All results below come from a machine-learned surrogate that estimates what the named method would give; none is a calculation or measurement. Some random noise has been added.

The ML-predicted HSE06 number for the binding energy Eb (positive means attraction) for neutral defects of the Au–Li complex (Au_i–Li_i) in baddeleyite (zirconia) is about 2.67 eV.
Within the ML-predicted r²SCAN approximation, the minimum segregation energy (interface minus semiconductor interior, at the most favourable site) for the FeGe/Ge (100) heterointerface hosting a single Mn interstitial (remark: an idealized interface) takes the value -3.1 eV.
Method: ML-predicted r²SCAN; property: work of separation; structure: the Pb (111)/Hf-terminated HfB2 (0001) junction incorporating 3.9e14 atoms/cm² of O (remark: not checked against measurements); value: 1.2 J m-2.
Property: best-site segregation energy; system: one Be atom in place of a host Ge atom at the junction of GdSi2 and Ge (111) (remark: an idealized interface); ML-predicted r²SCAN value: about -0.99 eV.
Method: ML-predicted HSE06; property: binding energy (positive if they attract) (between neutral defects); structure: tungsten in an interstitial position paired with tungsten in an interstitial position in α-quartz GeO2; value: 1.35 eV.
At the ML-predicted r²SCAN level, the segregation energy for interstitial Ta located at the Ge (100)/V5Si3 boundary (remark: an idealized interface) is -3.85 eV.
